ML-r2SCAN+rVV10 gives Al(111) in contact with LaAlO3(10−10) (remark: this method failed a lab check) a work of separation (WoS) of 1.0 J m⁻². ML-r2SCAN gives magnesium gallate in Fd-3m, #227 a bulk elastic modulus of 187 GPa. ML-r2SCAN predicts that Nb3Ir on O-terminated diamond(111) has a specific interface energy γi of -3.8 J m⁻². ML-r2SCAN+rVV10 predicts that Fm-3m BaS(100) on Cmcm CaSO4(001) (remark: this method failed a lab check) has a work of interfacial separation of 0.4 J m⁻². ML-r2SCAN predicts that Y2InSi in P2_1/m, #11 (remark: without LO-TO splitting) has a highest Γ-point phonon frequency of 290 cm⁻¹. ML-r2SCAN with HSE06 band edges predicts that a Sn substitutional on In (Sn_In) in In(SeO3)(OH) in P-1, #2 (Δμ at the growth limit of lowest defect ΔHf) (remark: further charges may be stable) has an energy of defect formation with the Fermi level at the gap centre of 0.5 eV. ML-r2SCAN+rVV10 with HSE06 band edges gives Sn(100) on Ca-ended CaZrO3(010) (orthorhombic perovskite structure) an electron Schottky barrier of 1.7 eV. ML-r2SCAN+rVV10 gives amorphous Ge8Si24Se42S26 (remark: a learned potential made the glass) an E-modulus of 13 GPa. ML-r2SCAN+U gives a neutral Pd vacancy in PdCrTiO6 in P42nm (Pd-rich) an energy of formation of 5.0 eV. ML-HSE06 predicts that YAg2F5 in P-3m1, #164 has an estimated E_gap of 3.8 eV. ML-r2SCAN predicts that Sc8N3S4F in R-3m, #166 has a ħω_p of 3.0 eV. ML-r2SCAN predicts that a PrZrN2(0001) slab in R-3m, #166 has a r2SCAN-calculated hydrogen adsorption energy ΔE_H of -1.0 eV.